A fitted model's guesses for possibly hypothetical materials (not calculations)

formula; symmetry; method; estimated band gap [eV]
tetragonal BiPdIn₅; P4̄m2, tetragonal; ML-r2SCAN; 0.00
orthorhombic RhIr₂Pt₆; Fmmm, orthorhombic; ML-r2SCAN; 0.00
rhombohedral Zn₁₀N₅AtBr₄; R3̄m, rhombohedral; ML-r2SCAN+rVV10; 1.19
orthorhombic Ni₆CaSn₅; Fmmm, orthorhombic; ML-r2SCAN; 0.00